Source of all values: a machine-learned model estimating the named method's output, not calculations or measurements. Some random noise has been added.

Within surrogate r2SCAN, the relaxed separation work (lower of the values for leaving the impurity on the film or on the substrate) for an interface holding Cl at a dose of 1.3e15 cm^-2 between Mo(110) and rock salt-type LiF(001) (remark: not checked against measurements) comes to 0.0 J/m².
Method: surrogate r2SCAN+rVV10; property: relaxed film-substrate work of separation; structure: an overlayer of Bi(0001) on Sc-ended aluminium diboride-type ScB2(0001) with H at 1.57 monolayer coverage at the buried interface (remark: this method has passed no lab check, and failed one on pairs that react); value: 0.7 J/m2.
The short answer is that the surrogate r2SCAN+rVV10 relaxed interfacial work of separation for Pb(111)/MoSi2(001) (molybdenum disilicide structure) with Ti at an areal density of 4.9 nm^-2 between film and substrate (remark: this method has passed no lab check, and failed one on pairs that react) is about 2.1 J/m².
Surrogate r2SCAN | Li(110) on B-ended aluminium diboride-type TiB2(0001) with 12.6 B atoms per square nanometre trapped beneath the film (remark: not checked against measurements) | relaxed work of separation (cost per unit area of detaching the film, with the impurity on the more favourable face) | 2.4 J/m²
In this work, the impurity-modified work of separation for the Ag(001)/molybdenum disilicide-type WSi2(001) interface after the addition of 1.2e15 Cl atoms per square centimetre (remark: not checked against measurements) at the surrogate r2SCAN level is about 0.6 J/m².
At the surrogate r2SCAN+rVV10 level, the work of adhesion (energy per area to part the interface into relaxed surfaces, leaving the impurity where the energy is lower) for MoO3(100) (molybdite structure) covered first with 8.7e14 atoms/cm² of Si and then with Ru(0001) (remark: this method failed a lab check: a work of adhesion's change between two substrates) is 2.13 J/m2.
We consider Ag(111) on rutile-type GeO2(101) with 4.3 atoms of S per square nanometre trapped beneath the film (remark: this method failed a lab check: a work of adhesion's change between two substrates), for which the surrogate r2SCAN+rVV10 work of separation is 0.6 J/m².
